Calculated results with some random noise added

approximate HSE06 run on monoclinic hafnium oxide, Ti-H pair (Ti_Hf–H_i) finished: E_bind (positive means attraction) for Ti_Hf[1-] + H_i[1-] ⇌ (Ti_Hf-H_i)[2-] = 0.15 eV
approximate HSE06 run on α-alumina, La-Y pair (La_Al–Y_Al) finished: E_bind (positive means attraction) for p-type limit, EF = Ev = 0.04 eV
approximate HSE06 run on 4H-silicon carbide (space group P63mc), Ti-vacancy pair (Ti_Si–V_Si) (remark: Ti_Si–v_Si(-1) can rearrange into a lower defect; Ti_Si–v_Si can rearrange into a lower defect; v_Si can rearrange into a lower defect) finished: E_bind (positive means attraction) for Ti_Si[0] + V_Si[1-] ⇌ (Ti_Si-V_Si)[1-] = 0.35 eV
approximate HSE06 run on quartz (silica) (space group P3221), As-F pair (As_Si–F_i) (remark: F_i can rearrange into a lower defect) finished: E_bind (positive means attraction) for As_Si[1+] + F_i[0] ⇌ (As_Si-F_i)[1+] = 0.59 eV
approximate HSE06 run on wurtzite gallium nitride, B-F pair (B_Ga–F_N) finished: E_bind (positive means attraction) for EF = Ev + Eg/2 = 0.87 eV